Estimated by a model fitted to DFT

Q: What does estimated r²SCAN give for interstitial W diffusion in rutile GeO$_2$ (doubly positive)?
A: The migration barrier is 2.05 eV.

Task: estimate the ML-predicted r²SCAN result for I migration by the interstitial mechanism in Si2N2O (Cmc21) (orthorhombic, charge +1).
Answer: migration barrier 0.75 eV

Q: What does estimated r²SCAN give for interstitial N diffusion in θ-Al$_2$O$_3$ (singly positive)?
A: The migration barrier is 1.52 eV.

Task: estimate the ML-estimated HSE06 result for interstitial Ge diffusion in bixbyite In$_2$O$_3$ (net charge +4).
Answer: migration barrier 1.48 eV

Q: What does ML-predicted r²SCAN give for the Sc–vacancy pair moving on the Ca sublattice in fluorite-type CaF$_2$ (singly negative)?
A: The migration barrier is 2.55 eV.

Q: What does surrogate r²SCAN give for interstitial Hf diffusion in bulk 2H-WS$_2$ (net charge +4)?
A: The migration barrier is 1.41 eV.

Q: What does estimated HSE06 give for the Cd–vacancy pair moving on the Y sublattice in bixbyite Y$_2$O$_3$ (triply negative)?
A: The migration barrier is 2.57 eV.

Task: estimate the ML-r²SCAN result for interstitial Ta diffusion in tetragonal ZrO$_2$ (net charge +4).
Answer: migration barrier 2.13 eV

Task: estimate the surrogate r²SCAN result for the P–vacancy pair moving on the As sublattice in zinc-blende AlAs (singly negative).
Answer: migration barrier 2.52 eV

Q: What does ML-predicted r²SCAN give for Li migration by the vacancy mechanism in Cu (Fm-3m) (fcc, on Cu's site, paired with a vacancy of Cu)?
A: The migration barrier is 0.65 eV.

Task: estimate the ML-predicted r²SCAN result for the Cu–vacancy pair moving on the C sublattice in rock-salt TiC.
Answer: migration barrier 4.34 eV

Q: What does ML-predicted r²SCAN give for Cr migration by the interstitial mechanism in HfZrO4 (Pc) (ordered ferroelectric, charge 0)?
A: The migration barrier is 1.91 eV.

Q: What does surrogate r²SCAN give for interstitial Ru diffusion in rhombohedral YOF (doubly positive)?
A: The migration barrier is 2.38 eV.

Q: What does estimated HSE06 give for Nb migration by the vacancy mechanism in ZnSe (F-43m) (zinc-blende, on Zn's site, paired with a vacancy of Zn, charge -1)?
A: The migration barrier is 1.76 eV.

Task: estimate the ML-r²SCAN result for interstitial Co diffusion in zinc-blende CdTe (net charge 0).
Answer: migration barrier 0.38 eV

Q: What does ML-predicted r²SCAN give for interstitial Re diffusion in monoclinic HfO$_2$ (triply positive)?
A: The migration barrier is 3.08 eV.

Q: What does surrogate r²SCAN give for the Hf–vacancy pair moving on the Si sublattice in 4H-SiC (doubly negative)?
A: The migration barrier is 3.62 eV.